Surrogate-model predictions

{"compound": "wurtzite AlN", "system": "interstitial H paired with an extra, interstitial Ni atom", "method": "ML-estimated HSE06", "remark": "shallow levels aren't counted", "transition level above valence band (+1/0) [eV]": 3.26}